Learned estimates of DFT results for known or invented materials:

ML-r²SCAN predicts that a (101̄)-oriented surface of Na1 O18 Sn5 Sr3 Y3 (#11) has a VBM depth below vacuum of 5.41 eV.
ML-HSE06 gives a (102̄)-oriented surface of Ni1 O6 Sr2 Te1 (#12) (from the bulk band edges) a VBM depth below vacuum of 5.73 eV.
ML-r²SCAN gives a (001)-oriented surface of Ag1 Au2 Ba8 N1 (#65) a ΔE_ads(OOH) at the r²SCAN level of 1.34 eV.
ML-r²SCAN predicts that crystalline Zr3ScN4 on amorphous HfO2 (remark: a learned potential made the glass) has an ideal work of separation with unrelaxed surfaces of 2.16 J m⁻².
ML-r2SCAN+rVV10 predicts that the zirconium diselenide monolayer/antimony(011̄2) interface has a work of separation without relaxation of 0.36 J m⁻².
ML-RPBE gives the (001) surface of Ir2WGa (I4/mmm) a DFT (RPBE) adsorption energy for H* of -0.32 eV.
ML-r2SCAN with HSE06's shift gives Si-K-P-O glass (cation ratio Si:K:P = 69:20:11) (remark: a learned potential made the glass; this method failed a lab check) a predicted Tauc bandgap E_g of 6.85 eV.
ML-r²SCAN predicts that the interface between calcium digermanide and zinc oxide (0001̄) has a specific interfacial energy of -2.36 J m⁻².
ML-HSE06 gives a substitutional P impurity at the Si site (PSi) in Cu2 Hg1 S2 Si1 Te2 (#5) (remark: further charges may be stable) a transition level ε(1+/0) measured from the VBM of 0.97 eV.
ML-r2SCAN+rVV10 gives Al1 F9 I1 Mg2 Mn1 Rb1 (#11) an isotropic average of the lattice thermal conductivity tensor at 300 K without isotopic disorder (phonon Boltzmann equation, r2SCAN meta-GGA) of 1.72 W/mK.
ML-r2SCAN+rVV10 predicts that a (110)-oriented surface of B66 Ba13 (#123) has a γ_surf of 1.69 J m⁻².
ML-HSE06 predicts that an O-site vacancy (v_O) in Am1 O8 V2 Y1 (#119) (remark: further charges may be stable) has a transition level ε(0/1-) measured from the VBM of 2.96 eV.